Learned estimates of DFT results for materials that may not exist (not first-principles results).

ML-DFT-r2SCAN run on BCa₂O₇PSn (space group P2₁/c, no. 14) finished: optical dielectric constant = 3.2
ML-HSE06, on the structure from r2SCAN run on Fe₂MgO₆Pb (space group R3, no. 146) finished: optical dielectric constant = 5.3